# Properties predicted by machine learning for possibly hypothetical materials

formula	symmetry	functional	energy separation ΔE to the next valence band [eV]
Cs2NbSe2S	C2/m, monoclinic	ML-r²SCAN+rVV10	1.396